Estimated by a model fitted to DFT

1. monoclinic ZrO2 [P21/c], La on Zr's site next to interstitial Be: ML-estimated HSE binding energy E<sub>b</sub> (Fermi level at the host's own trapped hole's level, energy cost of separating the pair) -0.03 eV
2. monoclinic HfO<sub>2</sub> [P2<sub>1</sub>/c, no. 14], Pd diffusing interstitially, neutral charge state: ML-estimated HSE migration barrier 2.33 eV
3. hexagonal La<sub>2</sub>O<sub>3</sub> [P-3m1, no. 164], F–Mg defect pair (F<sub>O</sub>–Mg<sub>La</sub>): ML-estimated HSE binding energy E<sub>b</sub> (neutral pair from neutral constituents, energy cost of separating the pair) 4.66 eV
4. beta-Ga<sub>2</sub>O<sub>3</sub>, F–O defect pair (F<sub>i</sub>–O<sub>i</sub>): ML-HSE binding energy E<sub>b</sub> (neutral pair from neutral constituents, energy cost of separating the pair) 1.11 eV